Machine-learning estimates for possibly hypothetical materials (not simulated directly).

compound & theory & remark & Schottky barrier height for electrons [eV] \\
\hline
CuAl(001) (C2/m) contact on strontium titanate (100) (Pm$\bar{3}$m), fit 2 & ML-r²SCAN+rVV10 with HSE06 band edges & this method failed a lab check & 0.21 \\